ML-r2SCAN with HSE06's shift predicts that amorphous Hf61Sc22La17 oxide (remark: a learned potential made the glass; this method failed a lab check) has an estimated Tauc gap energy E_T of 5.48 eV. ML-r2SCAN with HSE06's shift gives a-SnSbSeS (atomic ratio Sn:Sb:Se:S = 35:33:23:9) (remark: a learned potential made the glass; this method failed a lab check) an estimated Tauc gap energy E_T of 0.31 eV. ML-r2SCAN with HSE06's shift gives a-AgGeS (atomic ratio Ag:Ge:S = 17:20:63) (remark: a learned potential made the glass; this method failed a lab check) an estimated Tauc gap energy E_T of 1.77 eV. ML-r2SCAN with HSE06's shift gives a-GaSiTe (atomic ratio Ga:Si:Te = 42:12:46) (remark: a learned potential made the glass; this method failed a lab check) an estimated Tauc gap energy E_T of 1.01 eV. ML-r2SCAN with HSE06's shift gives a-GeAsSbSe (atomic ratio Ge:As:Sb:Se = 24:6:7:63) (remark: a learned potential made the glass; this method failed a lab check) an estimated Tauc gap energy E_T of 1.59 eV. ML-r2SCAN with HSE06's shift predicts that amorphous Si89Al11 oxynitride with 32% N (remark: a learned potential made the glass; this method failed a lab check) has an estimated Tauc gap energy E_T of 5.57 eV. ML-r2SCAN with HSE06's shift gives amorphous P37Ge45Te18 (remark: a learned potential made the glass; this method failed a lab check) an estimated Tauc gap energy E_T of 0.34 eV. ML-r2SCAN with HSE06's shift predicts that a-Sc–K–P–Na–O (18.1 at.% Sc, 16.3 at.% K, 7.9 at.% P, 1.8 at.% Na and 55.9 at.% O) (remark: a learned potential made the glass; this method failed a lab check) has an estimated Tauc gap energy E_T of 5.45 eV. ML-r2SCAN with HSE06's shift predicts that a-Al–Sr–O (29.4 at.% Al, 13.2 at.% Sr and 57.4 at.% O) (remark: a learned potential made the glass; this method failed a lab check) has an estimated Tauc gap energy E_T of 5.25 eV. ML-r2SCAN with HSE06's shift predicts that a-W–O–N (29.5 at.% W, 34.5 at.% O and 36 at.% N) (remark: a learned potential made the glass; this method failed a lab check) has an estimated Tauc gap energy E_T of 2.86 eV. ML-r2SCAN with HSE06's shift gives amorphous P74Nb26 oxide (remark: a learned potential made the glass; this method failed a lab check) an estimated Tauc gap energy E_T of 4.30 eV. ML-r2SCAN with HSE06's shift gives a-Hf–La–Al–O (16.8 at.% Hf, 10.6 at.% La, 9.2 at.% Al and 63.4 at.% O) (remark: a learned potential made the glass; this method failed a lab check) an estimated Tauc gap energy E_T of 5.63 eV.